These calculated values have been blurred a little, so none is exact

formula & space group & system & theory & remark & result \\
\hline
monoclinic HfO2 & P21/c & Sc_Hf-Li_i pair & approximate HSE06 & some electrons of Sc_Hf–Li_i(-1) may be the host's own & binding energy associated with Sc_Hf(-1) + Li_i(0) → Sc_Hf–Li_i(-1) 0.16 eV \\
theta-Al2O3 & - & Hf on Al's site next to Mg on Al's site & approximate HSE06 & - & pair binding energy at total charge -2 -0.27 eV \\
4H-SiC & P63mc & interstitial C directly beside Ti substituting for Si & approximate HSE06 & - & binding energy (positive if they attract) (Ti_Si(0) + C_i(-1) → Ti_Si–C_i(-1)) 1.6 eV \\
wurtzite AlN & - & Y at a site normally held by Al paired with the Y_Al substitutional defect at nearest-neighbour distance & approximate HSE06 & - & fixed-charge binding energy for Y_Al(0) + Y_Al(0) + e⁻ → Y_Al–Y_Al(-1) -0.18 eV \\